Estimated by a model fitted to DFT

Within estimated r2SCAN, interstitial Sn atoms in the +2 charge state in zinc-blende AlAs is found to have a long-range migration barrier of 1.36 eV. The B_In-Ti_In complex in zinc-blende InP was studied in estimated HSE06, where its binding energy (positive if they attract) (Fermi level at mid-gap) equals -0.04 eV. Te occupying one S site next to Y occupying one Mo site in bulk 2H-MoS2 was studied in ML-estimated HSE06 (remark: shallow levels aren't counted), where its -1/-2 level relative to the VBM equals 0.67 eV. Within ML-predicted HSE06, the Lu_Hf-Mn_Hf complex in baddeleyite-type HfO2 (remark: shallow levels aren't counted) is found to have a location of ε(0/-1) above the valence band edge of 1.34 eV. Interstitially diffusing C [-2] in Ga2O3 (β-phase) was studied in ML-predicted r2SCAN, where its rate-limiting migration barrier equals 1.53 eV. Within ML-predicted HSE06, a complex of N in place of one O atom and a Sr_Be substitution in wurtzite BeO in P63mc is found to have a binding energy for all-neutral constituents of 0.7 eV. A complex of substitutional In on the O sublattice and a missing O atom in cubic In2O3 was studied in ML-HSE06 (remark: shallow levels aren't counted), where its +7/+5 thermodynamic level below the CBM equals 1.93 eV. Within ML-predicted HSE06, a single Ga atom replacing In and Ag at a site normally held by Ga side by side in InGaZnO4 in P2/m (an ordered alloy) (remark: shallow levels aren't counted) is found to have an energy of the +1/0 transition above the valence band top of 0.52 eV. Within estimated HSE06, Te on O's site next to Y on Ge's site in quartz-type GeO2 (remark: shallow levels aren't counted) is found to have a E(+4/+3) − E_VBM of 0.37 eV. Within ML-HSE06, the Na_Zn-Se_S pair in zinc-blende ZnS is found to have a binding energy at E_F = mid-gap of 0.07 eV. Ba on the Si site next to a H_i interstitial in β-Si3N4 was studied in ML-HSE06 (remark: shallow levels aren't counted), where its ε(0/-1) measured down from the conduction band edge equals 4.18 eV. A Co_i interstitial beside B at a Ga site in zinc-blende GaSb was studied in ML-predicted HSE06, where its pair binding energy at total charge +1 equals 0.05 eV. Li on Al's site next to interstitial O in alpha-Al2O3 was studied in surrogate HSE06 (remark: shallow levels aren't counted), where its ε(-2/-4) referenced to the valence band edge equals 5.02 eV. A nearest-neighbor pair of interstitial K and Mg at a Zr site in monoclinic ZrO2 in P21/c was studied in ML-estimated HSE06, where its binding energy of the +1 complex equals 0.67 eV. Nb at a site normally held by Al directly beside C occupying one N site in wurtzite AlN was studied in ML-estimated HSE06, where its defect-pair binding energy for C_N(-1) + Nb_Al(0) → C_N–Nb_Al(-1) equals 0.29 eV. Within estimated HSE06, Cd migration by the interstitial mechanism in SiC in P63mc (4H, charge +2) is found to have a migration barrier of 1.32 eV.